* amorphous Al2O3–crystalline Hf3ScN4 interface: ML-r2SCAN meta-GGA (remark: a learned potential made the glass) work of adhesion Wad for rigid separation 1.21 J m⁻²